RbH(110) grown on B6O(01-12)
functional: ML-r2SCAN+rVV10 with HSE06 band edges
E_v(RbH) - E_v(B6O): -0.86 eV

tetragonal MnRh5Zn4 (P4/mmm)
functional: ML-r²SCAN
shear modulus G: 83 GPa

junction between MgS1−xTex (x = 0.375) and In0.125Ga0.875P0.625Sb0.375, strained to In0.555Ga0.445As (110)
functional: ML-HSE06+SOC
remark: this method failed a lab check
E_c(In0.125Ga0.875P0.625Sb0.375) - E_c(MgS0.625Te0.375): -0.68 eV

(010) monoclinic MnMgInTe3 surface (Cm), from the bulk band edges
functional: ML-HSE
IP: 5.47 eV

orthorhombic Ba4AgAuO (Cmcm), neutral V_{Ba}, Ba-rich limit
functional: ML-r²SCAN
formation enthalpy: 1.33 eV

orthorhombic Na2CdCl4 (Imma)
functional: ML-r2SCAN+rVV10
B_0: 27.2 GPa

Rb2CdCl4 (I4/mmm), Li on Cd's site
functional: ML-DD-RSH-CAM
remark: further charges may be stable
acceptor level (0/−) above E_v: 2.40 eV

orthorhombic NaSrVO4 (Cmcm)
functional: ML-r²SCAN
clamped-ion dielectric permittivity ε(∞): 3.19

tetragonal SrCa4Zn (P4/mmm)
functional: ML-HSE
predicted band-gap energy: 0.00 eV

amorphous SiO2/HfO2 gate stack with 3.6×10¹⁴ cations/cm² in its 50% Gd–50% Sc oxide dipole layer
functional: ML-r²SCAN
remark: a learned potential made the glass; this method failed a lab check; the HfO2 is largely crystalline
gate threshold voltage shift: -0.297 V

orthorhombic SrMgO2 (Pnma), Sr–Mg exchange defect, charge: 0
functional: ML-r²SCAN
energy cost of swapping two nearby atoms: 2.53 eV

La2GeTe4 (Pnma), neutral Ge vacancy, Ge-rich
functional: ML-r2SCAN+rVV10
formation enthalpy: 0.64 eV

HfPt3 on Ga2AsSb(110)
functional: ML-r²SCAN
γ_int: 0.86 J/m²

F-43m CdTe(111)B on Pm-3m BaSnO3(100)
functional: ML-r2SCAN+rVV10 with HSE06 band edges
E_v(CdTe) - E_v(BaSnO3): 1.90 eV

Ta3Mg deposited on Al2O3
functional: ML-r²SCAN
remark: a learned potential made the glass; this method failed a lab check
effective work function: 3.45 eV

PtSi(011)/SnO2(110) interface
functional: ML-r2SCAN+rVV10 with HSE06 band edges
remark: this method failed a lab check
Schottky barrier to the conduction band: -0.29 eV

trigonal Pd2ZrO6 (P-31m)
functional: ML-HSE
predicted band-gap energy: 2.67 eV

CaY2ZrP4 (P2/m)
functional: ML-r²SCAN
E_f: -1.65 eV/atom

AgTa0.25Sb0.75O3/LaGa0.25Sc0.75O3 on SrTiO3(001)
functional: an ML model of a dielectric-dependent hybrid+SOC
remark: this method failed a lab check
E_v(AgTa0.25Sb0.75O3) - E_v(LaGa0.25Sc0.75O3): 0.48 eV

a-Hf0.83Y0.11Ti0.06Ox
functional: ML-r2SCAN+rVV10
remark: a learned potential made the glass
elastic modulus: 145 GPa

AgMg3(BO3)4 (C2), at 300 K
functional: ML-r²SCAN
lattice contribution to thermal conductivity in the isotopically pure limit: 6.1 W/m-K

monoclinic ordered Ge0.4375Si0.5625 (Pm), Ge vacancy (V_{Ge}) diffusion, path: the easiest
functional: ML-HSE06 on a learned potential's paths
migration barrier: 0.70 eV

BePt on amorphous HfSiO4 with 7 O/nm² between them
functional: ML-r²SCAN
remark: a learned potential made the glass; this method failed a lab check
effective work function: 5.11 eV

a-Al0.51Mg0.28Si0.21Ox
functional: ML-r²SCAN
remark: a learned potential made the glass
formation energy E_f: -3.02 eV/atom